# Values estimated by a neural network for real and hypothetical materials (not first-principles results)

With ML-r²SCAN, we obtain for neutral v_{N} in YSc₂N₃ (space group I4/m) (N-rich limit) a formation energy of 2.9 eV.

With ML-DD-RSH-CAM, we obtain for Te_{As} in AgAl₃As₂S₂ (space group P4̄m2) (remark: further charges may be stable) a transition level above valence band (0/-1) of 2.5 eV.

Calculations on Ti₂VNi₉ (space group P4/mmm) with ML-r²SCAN yield a plasma frequency of 2.4 eV.

Calculations on the LaAl₀.₂₅Sc₀.₇₅O₃/Sr₀.₅Pb₀.₅ZrO₃ heterojunction grown on BiSc₀.₂₅In₀.₇₅O₃(001) with an ML model of a dielectric-dependent hybrid + SOC (remark: this method failed a lab check) yield an electron barrier from the first layer into the second of -1.2 eV.